Machine-learning estimates, not calculations

* ZrO2 (P21/c), B migration by the interstitial mechanism, monoclinic, charge -1: surrogate DFT (r2SCAN) migration barrier 1.67 eV
* rutile SnO$_2$, Fe$_{\mathrm{Sn}}$-Sn$_{\mathrm{O}}$: ML-estimated hybrid DFT (HSE06) pair binding energy (isolated defects minus complex) for Fe$_{\mathrm{Sn}}^{0}$ + Sn$_{\mathrm{O}}^{0}$ ⇌ (Fe$_{\mathrm{Sn}}$-Sn$_{\mathrm{O}}$)$^{0}$ 1.34 eV